Surrogate-model predictions

- 3C-SiC, Ta in interstitial configuration [+2]: ML-predicted r2SCAN activation energy for migration 1.98 eV